At the ML-r2SCAN+U level, Cs₃CuO₃ (space group Pbca) (at 300 K) shows a heat-capacity-weighted anharmonic phonon linewidth as a percentage of frequency of 5.26. At the ML-r2SCAN+rVV10 level, SrAg2SnOS3 (space group P1) (at 300 K) shows a heat-capacity-weighted anharmonic phonon linewidth as a percentage of frequency of 6.70. According to ML-DFT-r2SCAN, Be3As2O8 (space group P-4n2) (at 300 K) has a heat-capacity-weighted anharmonic phonon linewidth as a percentage of frequency of 0.75. At the ML-DFT-r2SCAN level, CdAl₄O₇ (space group C2/c) (at 300 K) shows a heat-capacity-weighted anharmonic phonon linewidth as a percentage of frequency of 1.41.